formula, symmetry, theory, formation enthalpy [eV per atom]
La8Zn12Ga10Cu5, P1, ML-DFT-r2SCAN, -0.5
SiNb2Be4, I4/mmm, ML-DFT-r2SCAN, -0.3